Learned estimates of DFT results for possibly hypothetical materials (not first-principles results):

[ML-r2SCAN meta-GGA] HfBi2Pd2CaO4 (Amm2, #38): cohesive energy per atom = 5.2 eV/atom
[ML-r2SCAN meta-GGA] Au4Mn5Ge3 (I4/mmm, #139): cohesive energy per atom = 3.6 eV/atom
[ML-r2SCAN meta-GGA] La2HfZrPt2 (Ibam): cohesive energy per atom = 6.1 eV/atom
[ML-r2SCAN meta-GGA] TiPt4Hf3 (Pmma): cohesive energy per atom = 6.9 eV/atom
[ML-r2SCAN meta-GGA] Hg4AlLi2O2F6 (Pnma, #62): cohesive energy per atom = 3.4 eV/atom
[ML-r2SCAN meta-GGA] Al3Hf4Te (Pmmn, #59): cohesive energy per atom = 5.3 eV/atom
[ML-r2SCAN meta-GGA] Zn2TiThO6 (P21/c, #14): cohesive energy per atom = 5.9 eV/atom
[ML-r2SCAN meta-GGA] Al3PdIr2Y3 (P-62m, #189): cohesive energy per atom = 5.5 eV/atom
[ML-r2SCAN meta-GGA] MgSi6 (P-3m1): cohesive energy per atom = 4.2 eV/atom
[ML-r2SCAN meta-GGA] Ti2Au7Y3 (R-3m, #166): cohesive energy per atom = 4.5 eV/atom
[ML-r2SCAN+rVV10] Ti2Sr6OP (Fm-3m, #225): cohesive energy per atom = 3.5 eV/atom
[ML-r2SCAN meta-GGA] Mo3Ge2 (P63/mmc, #194): cohesive energy per atom = 4.9 eV/atom
[ML-r2SCAN+rVV10] CeRu2Sb2 (I4/mmm): cohesive energy per atom = 5.2 eV/atom
[ML-r2SCAN+rVV10] Sr10Bi3Sn3 (P-62m): cohesive energy per atom = 3.2 eV/atom
[ML-r2SCAN meta-GGA] CuPd6Mn (Fm-3m, #225): cohesive energy per atom = 4.2 eV/atom
[ML-r2SCAN meta-GGA] Ag2Cu3Pd4 (C2/m, #12): cohesive energy per atom = 3.8 eV/atom
[ML-r2SCAN meta-GGA] Sc20Au5Ir5LiNa (Cm, #8): cohesive energy per atom = 5.0 eV/atom
[ML-r2SCAN+rVV10] C16H12N4S2 (P-1, #2): cohesive energy per atom = 5.2 eV/atom
[ML-r2SCAN meta-GGA] Pt3Ni2Rh (P4/mmm, #123): cohesive energy per atom = 5.4 eV/atom
[ML-r2SCAN+rVV10] PtAgSe2 (C2/m, #12): cohesive energy per atom = 3.9 eV/atom
[ML-r2SCAN meta-GGA] Sc3Zn4NiIr (P4/mmm): cohesive energy per atom = 3.8 eV/atom
[ML-r2SCAN meta-GGA] V2TeC (Imma, #74): cohesive energy per atom = 5.2 eV/atom
[ML-r2SCAN meta-GGA] NiHg2CuS4 (I-42m, #121): cohesive energy per atom = 2.9 eV/atom
[ML-r2SCAN meta-GGA] Ga3Co2Sc3 (Cmcm, #63): cohesive energy per atom = 4.3 eV/atom